Read every value below as a machine-learned estimate of what the stated method would give, not as a calculation or measurement. Some random noise has been added.

In the case of Sn(100) in contact with zircon-type ZrSiO4(101) across an interface containing 1.2e15 Zr atoms per square centimetre (remark: this method failed a lab check: a work of adhesion's change between two substrates), the work of separation after relaxation from ML-estimated r2SCAN+rVV10 is 2.14 J/m².
Here the defect-pair binding energy for a single Zr interstitial and Co occupying one Zr site in adjacent positions in the ZrO2 lattice (remark: all defects neutral) is given by ML-estimated HSE06 as 7.8 eV.
What does ML-estimated HSE06 give for the defect-defect binding energy of the 1NN complex of a single Ti atom replacing Ga with Re at a site normally held by Ga in wurtzite GaN (remark: all defects neutral)? about 0.63 eV.
The predicted pair binding strength (energy by which the neutral pair lies below its separate neutral constituents) for interstitial Li paired with the Sc interstitial at nearest-neighbour distance in α-Al2O3, using ML-estimated HSE06, is about -0.68 eV.
Question: For the Cd(0001)/Ti2N(110) (anti-rutile structure) stack with 3.6 atoms of S per square nanometre between the layers (remark: not checked against measurements), what is the work of separation (relaxed separated slabs minus the joined interface, per unit area, with the impurity on its preferred side) in ML-estimated r2SCAN? Answer: 0.9 J/m².
At the ML-estimated r2SCAN level, the relaxed adhesion energy (work per area to split the interface, minimized over which surface keeps the impurity) for a film of Nb(110) on GaN(10-10) (wurtzite structure) with 12.9 atoms/nm² of C at the interface (remark: not checked against measurements) is about 1.4 J/m².
ML-estimated r2SCAN+rVV10 | the Ag(001)-on-PdCoO2(01-12) (delafossite structure) interface carrying 8.1 F atoms per square nanometre (remark: this method has passed no lab check, and failed one on pairs that react) | relaxed film-substrate work of separation | about 1.5 J/m²
The short answer is that the ML-estimated HSE06 pairing energy (isolated neutral defects minus neutral pair, positive if bound) for an extra Na atom between lattice sites adjacent to Ga on a host lattice site in silicon is 1.65 eV.
For a single Pt interstitial at the interface of Ge(110) with an overlayer of Ti (remark: an idealized interface), the ML-estimated r2SCAN segregation energy (energy change on moving the dopant from inside the semiconductor to its most stable interface site) is -3.1 eV.
With ML-estimated HSE06, the pair binding energy for one Cu atom in an interstitial position and the Cd-on-Si substitution on neighbouring sites in SiGe, ordered as zinc blende (the real alloy is random) (remark: all defects neutral) is about 1.5 eV.
Note that the ML-estimated r2SCAN interfacial dopant segregation energy for the NiGe/Si(110) heterointerface hosting the C interstitial (remark: an idealized interface) is about -1.7 eV.
Property: binding energy (cost of moving the two defects far apart, all species neutral); system: a complex of an interstitial Pd atom and one Zn atom in an interstitial position at nearest-neighbour separation in hafnon, HfSiO4; ML-estimated HSE06 value: 1.1 eV.
The ML-estimated r2SCAN functional places the segregation energy (minimum dopant energy over interface sites minus its energy within the semiconductor) for Li at an interstitial site at an interface site in the Gd5Si3/Si(111) stack (remark: an idealized interface) at -0.51 eV.
The ML-estimated HSE06 neutral complex binding energy for an interstitial Cu atom next to an interstitial Li atom in MoS2 (P63/mmc) is 0.27 eV.
ML-estimated r2SCAN predicts the interface segregation energy for the amorphous Y2O3/SiGe(001) heterointerface hosting Be on the Si sublattice (remark: an idealized interface; a learned potential made the glass) to be -1.2 eV.
